Estimated by a model fitted to DFT

## orthorhombic CaAg(001)/orthorhombic VB(010)
ML-r2SCAN+rVV10 results
work of separation: 2.2 J/m2

## L12 VIr3(111)/orthorhombic ZrGe2(010)
ML-r2SCAN+rVV10 results
work of separation: 3.8 J/m2

## Pm-3m FeNi3(100) on P4/mbm YB4(001)
ML-r2SCAN+rVV10 results
work of separation: 4.6 J/m2

## P63/mmc Co(10-10) on P63/mmc Ti3Al(10-10)
ML-r2SCAN+rVV10 results
work of separation: 4.7 J/m2

## CuAu(101)/Sr-terminated SrMoO3(001)
ML-r2SCAN+rVV10 results
remark: this method has passed no lab check, and failed one on pairs that react
work of separation: 1.3 J/m2

## Ni(111)/TaB(101)
ML-r2SCAN+rVV10 results
remark: this method has passed no lab check, and failed one on pairs that react
work of separation: 4.2 J/m2

## P-3m1 Ta2C(01-11) on Pnma BaBr2(001)
ML-r2SCAN+rVV10 results
remark: this method failed a lab check: work of separation
work of separation: 0.7 J/m2

## Cd(0001)/LaScO3(001)
ML-r2SCAN+rVV10 results
remark: this method failed a lab check: a work of adhesion's change between two substrates
work of separation: 0.6 J/m2

## tetragonal SnO2(110)/cubic Ba2MgWO6(110)
ML-r2SCAN+rVV10 results
work of separation: 1 J/m2

## Pm-3n Nb3Te(100) on Pbcn BiVO4(010)
ML-r2SCAN+rVV10 results
remark: this method failed a lab check: work of separation
work of separation: 2.5 J/m2

## cubic ScSb(100)/rock-salt KH(100)
ML-r2SCAN+rVV10 results
remark: this method failed a lab check: work of separation
work of separation: 0.5 J/m2

## tetragonal TiSb2(101)/hexagonal Ti(10-10)
ML-r2SCAN+rVV10 results
work of separation: 3.3 J/m2

## C40 NbGe2(0001)/hexagonal HfB2(0001)
ML-r2SCAN+rVV10 results
work of separation: 4.7 J/m2

## P63/mmc Nd(0001) on C2/c Ta2O5(100)
ML-r2SCAN+rVV10 results
remark: this method failed a lab check: work of separation
work of separation: 1.8 J/m2

## I41/amd WB(001) on Pm-3n V3Sn(100)
ML-r2SCAN+rVV10 results
work of separation: 4.2 J/m2

## K(110) on Li2CO3(001) (zabuyelite structure)
ML-r2SCAN+rVV10 results
remark: this method failed a lab check: a work of adhesion's change between two substrates
work of separation: 0.5 J/m2